Estimated by a model fitted to DFT

Compound, Method, Remark, Work of separation [J/m²]
film of TiSi2(021) (Cmcm) on CaZn2P2(0001), ML-predicted r2SCAN+rVV10, this method failed a lab check: work of separation, 1.1
film of Pb(110) on Sr3BiN(100), ML-predicted r2SCAN+rVV10, this method failed a lab check: work of separation, 1
P63/mmc Mg(10-11) on Fm-3m SrO(100), ML-predicted r2SCAN+rVV10, this method failed a lab check: work of separation, 0.7
film of B6P(10-11) on TiO2(110) (P42/mnm), ML-predicted r2SCAN+rVV10, -, 2.1
film of tetragonal YSi2(001) on LaSF(101), ML-predicted r2SCAN+rVV10, this method failed a lab check: work of separation, 1
film of TiAl(101) on Nb3Pt(110), ML-predicted r2SCAN+rVV10, -, 4.3
Fm-3m Li2Te(111) on R-3m SmSI(0001), ML-predicted r2SCAN+rVV10, -, 0.3
P63mc CdSe(11-20) on Fm-3m ZrO2(110), ML-predicted r2SCAN+rVV10, -, 0.6
film of HfN(100) on WP2(021), ML-predicted r2SCAN+rVV10, -, 2.5
I41md TaAs(101) on I41/amd Sn(110), ML-predicted r2SCAN+rVV10, -, 1.9
F-43m NiMnSb(100) on Pm-3m CsBr(110), ML-predicted r2SCAN+rVV10, this method failed a lab check: work of separation, 0.6
film of NiSb(0001) on K2PdCl4(100), ML-predicted r2SCAN+rVV10, this method failed a lab check: work of separation, 1.1
film of Zr2Se(010) on fcc Co(110), ML-predicted r2SCAN+rVV10, -, 3.8
film of MgF2(110) on BP(110), ML-predicted r2SCAN+rVV10, -, 0.3
P6/mmm LaGa2(10-12) on I-42d CuAlTe2(001), ML-predicted r2SCAN+rVV10, this method failed a lab check: work of separation, 1.6
Pnnm OsAs2(101) on Pm-3m BaSnO3(100), ML-predicted r2SCAN+rVV10, -, 1.4
film of Cu3Au(110) on LuNiSb(110), ML-predicted r2SCAN+rVV10, this method failed a lab check: work of separation, 2.4
film of MoB2(01-12) on NdCd(110), ML-predicted r2SCAN+rVV10, -, 2.8
film of Er2O2Se(0001) on InBO3(10-14), ML-predicted r2SCAN+rVV10, -, 1.3
Tl(0001)/β-NaFeO2-structured MgSiN2(100) stack, ML-predicted r2SCAN+rVV10, this method failed its lab check, 0.9
film of Ag(100) on CaZrO3(010), ML-predicted r2SCAN+rVV10, this method failed a lab check: work of separation, 1
film of TbHg(100) on ZrSe3(001), ML-predicted r2SCAN+rVV10, this method failed a lab check: work of separation, 2.6
film of HoS(100) on tetragonal YSi2(001), ML-predicted r2SCAN+rVV10, -, 1.5
film of SrNb4O6(001) on Ru(0001), ML-predicted r2SCAN+rVV10, -, 1.8
film of Ta2Se(001) on NaF(100), ML-predicted r2SCAN+rVV10, this method failed a lab check: work of separation, 0.3
Nb(110)/scheelite-structured CaWO4(001) stack, ML-predicted r2SCAN+rVV10, this method failed a lab check: a work of adhesion's change between two substrates, 1.6
Pnma HfSi(001) on Pm-3m HoTl(110), ML-predicted r2SCAN+rVV10, -, 2.3
film of TmOI(001) on Sb2S3(100), ML-predicted r2SCAN+rVV10, -, 0.2
film of CaO2(001) on SrF2(110), ML-predicted r2SCAN+rVV10, -, 0.6
film of Pd3Sn(110) on TiO(201), ML-predicted r2SCAN+rVV10, -, 3
film of TaNi3(010) on ZrTe(10-10), ML-predicted r2SCAN+rVV10, -, 2.2
film of TaRu(101) on GaO2H(100), ML-predicted r2SCAN+rVV10, this method failed a lab check: work of separation, 2.5